Q: What does ML-r²SCAN give for Ag6 Ba1 F28 K4 Si1 in Pm (remark: without LO-TO splitting)?
A: The top optical phonon is 716 cm-1.

Task: estimate the ML-r²SCAN result for PdZrRh in Pnma (remark: without LO-TO splitting).
Answer: top optical phonon 214 cm-1